Estimated by a model fitted to DFT

Q: What does ML-estimated r²SCAN+rVV10 give for Pm-3m ScAl3(100) on P6/mmm LaCu2(10-11)?
A: The ideal work of separation is 2.55 J/m^2.

Task: estimate the ML-estimated r²SCAN+rVV10 result for a film of cubic BaMoO₃(100) on cubic Co₂MnSi(110).
Answer: ideal work of separation 2.18 J/m^2

Q: What does ML-estimated r²SCAN+rVV10 give for a film of hexagonal NiSb(101̄1) on rhombohedral Y₂C(101̄4)?
A: The ideal work of separation is 2.82 J/m^2.

Q: What does ML-estimated r²SCAN+rVV10 give for RuAl(110) on Ti-ended Ti5Si3(0001) (Mn5Si3 structure) (remark: this method has passed no lab check, and failed one on pairs that react)?
A: The ideal work of separation is 3.68 J/m^2.

Q: What does ML-estimated r²SCAN+rVV10 give for F-43m LuNiSb(110) on R-3m RbSmO2(10-14)?
A: The ideal work of separation is 1.04 J/m^2.

Q: What does ML-estimated r²SCAN+rVV10 give for a film of hexagonal Zr₅Ge₃(101̄0) on NaCl-type HoS(100)?
A: The ideal work of separation is 2.09 J/m^2.

Q: What does ML-estimated r²SCAN+rVV10 give for a film of rhombohedral CaCO₃(0001) on cubic CdF₂(111)?
A: The ideal work of separation is 1.03 J/m^2.

Q: What does ML-estimated r²SCAN+rVV10 give for a film of hexagonal Zr₅Ge₃(101̄0) on monoclinic ZrTe₃(001)?
A: The ideal work of separation is 2.03 J/m^2.

Q: What does ML-estimated r²SCAN+rVV10 give for Im-3m W(110) on Pnnm OsSb2(010) (remark: this method failed a lab check: work of separation)?
A: The ideal work of separation is 3.19 J/m^2.

Q: What does ML-estimated r²SCAN+rVV10 give for the interface between In(101) and Ga₂O₃(112̄0) (corundum type) (remark: this method failed a lab check: a work of adhesion's change between two substrates)?
A: The ideal work of separation is 0.79 J/m^2.

Q: What does ML-estimated r²SCAN+rVV10 give for a film of orthorhombic Cu₂SnTe₃(101) on rhombohedral YI₃(0001) (remark: this method failed a lab check: work of separation)?
A: The ideal work of separation is 0.21 J/m^2.

Task: estimate the ML-estimated r²SCAN+rVV10 result for a film of tetragonal Sr₂Nb₅O₉(001) on rhombohedral RbDyO₂(0001) (remark: this method failed a lab check: work of separation).
Answer: ideal work of separation 0.39 J/m^2